Approximate values from a learned model for possibly hypothetical materials:

We ran ML-r2SCAN on intermetallic ZrAuZn [P6₃/mmc] and found that its ε2^inter(2 eV) is 24.3.

When La3Pr6Ti3Si7 [R-3m] is calculated with ML-r2SCAN, the ε2^inter(2 eV) is 18.3.